Approximate values: calculated results with some random noise added.

For P-4m2 CdZnTe2(001) [zincblende (100)] on Fm-3m BaO(100), the approximate r2SCAN+rVV10 with HSE06 band edges conduction offset (film less substrate) is about -0.28 eV.
For the chromium tribromide (0001) (R-3)/SrMg2As2(0001) (P-3m1) heterojunction, the conduction offset (film less substrate) expected from approximate r2SCAN+rVV10 with HSE06 band edges is about -1.1 eV.
With exchange and correlation described by approximate r2SCAN+rVV10 with HSE06 band edges, the conduction offset (film less substrate) for the silica(100) (P4_12_12)/barium titanate (11-20) (R3m) heterojunction is 2.35 eV.
Approximate r2SCAN+rVV10 with HSE06 band edges conduction offset (film less substrate) for the calcium bromide (100) (Pnnm)/palladium(II) selenide (110) (P4_2/mbc) heterojunction: about 3.0 eV.
The approximate r2SCAN+rVV10 with HSE06 band edges functional places the conduction offset (film less substrate) for the InGaO3(0001) (P6_3/mmc)/ScAl3N4(010) (Cm) [wurtzite (11-20)] heterojunction at about -3.8 eV.
According to approximate r2SCAN+rVV10 with HSE06 band edges, the conduction offset (film less substrate) for the silver metagermanate (001) (P2_12_12_1)/Si2CN4(100) (Aea2) heterojunction equals -3.9 eV.
When the indium monosulfide (100) (Pnnm)/lanthanum aluminate (110) (Pm-3m) heterojunction is treated with approximate r2SCAN+rVV10 with HSE06 band edges, the conduction offset (film less substrate) is -2.87 eV.
With approximate r2SCAN+rVV10 with HSE06 band edges, the conduction offset (film less substrate) for the zirconia(100) (Pca2_1)/hafnium triselenide (001) (P2_1/m) heterojunction is about 2.26 eV.
As for I41/amd Mg2NF(001) on I4/mmm Sr2ZnN2(001), the conduction offset (film less substrate) with approximate r2SCAN+rVV10 with HSE06 band edges comes out at 0.3 eV.
As for the tellurium dioxide (110) (P4_12_12)/Ag2BaS2(0001) (P-3m1) heterojunction, the conduction offset (film less substrate) with approximate r2SCAN+rVV10 with HSE06 band edges comes out at 1.07 eV.
Here the conduction offset (film less substrate) for the lead selenide (100) (Fm-3m)/Ag2BaGeS4(001) (I-42m) heterojunction is given by approximate r2SCAN+rVV10 with HSE06 band edges as -1.09 eV.
Based on approximate r2SCAN+rVV10 with HSE06 band edges, the conduction offset (film less substrate) for the Sr3P4(110) (Fdd2)/germanium(100) (Fd-3m) heterojunction is estimated at 0.1 eV.
Evaluating the conduction offset (film less substrate) for C2/m Al2O3(100) on P-4m2 HgCdTe2(001) [zincblende (100)] with approximate r2SCAN+rVV10 with HSE06 band edges gives about 3.64 eV.
The predicted conduction offset (film less substrate) for Ia-3 Y2O3(110) on F-43m GaP(110), using approximate r2SCAN+rVV10 with HSE06 band edges, is about 0.3 eV.
The approximate r2SCAN+rVV10 with HSE06 band edges value of the conduction offset (film less substrate) for the AlInP2(112) (P-4m2) [zincblende (110)]/hafnium silicate (101) (I4_1/amd) heterojunction is about -2.3 eV.
Using approximate r2SCAN+rVV10 with HSE06 band edges, we find that the conduction offset (film less substrate) for P4/nmm CaHBr(001) on Pnma GeS(001) is about 1.42 eV.
The table lists the approximate r2SCAN+rVV10 with HSE06 band edges conduction offset (film less substrate) for the SrAu2O4(112) (I4_1/a)/magnesium fluoride (110) (P4_2/mnm) heterojunction as -3.29 eV.
